Estimated by a model fitted to DFT

crystal & method & remark & W_sep [J m-2] \\
\hline
antifluorite diiridium phosphide (111)/zircon-type zirconium silicate (100) & surrogate r2SCAN+rVV10 & this method failed a lab check: work of separation & 0.92 \\
tetragonal V₈N(100)/rock-salt holmium arsenide (100) & surrogate r2SCAN+rVV10 & - & 2.87 \\
tetragonal Ti₅Si₄(101)/cubic titanium carbide (100) & surrogate r2SCAN+rVV10 & - & 2.93 \\
Pnnm CuSe2(101) on P63/mmc VP(10-10) & surrogate r2SCAN+rVV10 & - & 2 \\
WC-type molybdenum phosphide (101̄1)/titanium disilicide (001) [Fddd] & surrogate r2SCAN+rVV10 & - & 3.97 \\
hexagonal tantalum disilicide (0001)/hexagonal tungsten mononitride (101̄2) & surrogate r2SCAN+rVV10 & - & 4.42 \\
fcc aluminum(111)/fcc copper(111) & surrogate r2SCAN+rVV10 & - & 2.99 \\
P63/mmc Ta2AlC(0001) on R-3 CaSnO3(0001) & surrogate r2SCAN+rVV10 & this method failed a lab check: work of separation & 2.4 \\
rhombohedral HgIn(011̄2)/orthorhombic K₂PtS₂(001) & surrogate r2SCAN+rVV10 & this method failed a lab check: work of separation & 0.42 \\
hexagonal LaZn₅(112̄1)/bcc vanadium(110) & surrogate r2SCAN+rVV10 & - & 3.21 \\
cubic rubidium selenide (110)/tetragonal InGaP₂(112) [zincblende (110)] & surrogate r2SCAN+rVV10 & - & 0.72 \\
monoclinic Co₂Al₉(001)/B2 ErMg(110) & surrogate r2SCAN+rVV10 & - & 2.72 \\